# Predictions of a model fitted to DFT for real and hypothetical materials (not simulated directly)

When FeSc2O4 (P1) is calculated with ML-r²SCAN+U, the hole mass is 24.0 m_e.

When La2In8P4Se6S15 (C2/m, #12) is calculated with ML-hybrid DFT (HSE06), the predicted band gap is 1.93 eV.

When a Ti5Sn3P(170) slab (Cmm2, #35) is calculated with ML-RPBE, the adsorption energy of H by RPBE is -0.91 eV.

When YZrFeCoIr (P-3m1) is calculated with ML-DFT (r2SCAN), the bulk modulus is 134 GPa.

We ran ML-r²SCAN+rVV10 on K3PS4 (Pnma, #62) and found that its shear modulus is 10.8 GPa.

When the Co(10-10)/single-layer MoSi2N4 contact is calculated with ML-r²SCAN+rVV10, the unrelaxed work of separation is 0.55 J/m².

We ran ML-r²SCAN+rVV10 on one copper and one mercury atom with their lattice sites swapped in HfNbCu2HgBiS5 (I-42m, #121) (charge: 0) and found that its energy to exchange two nearby atoms is 0.63 eV.

We ran ML-r²SCAN+rVV10 on Al24.7Hf7.2Mg4.8Si3.2O55.3N4.8 glass (remark: a learned potential made the glass) and found that its formation energy is -3.10 eV/atom.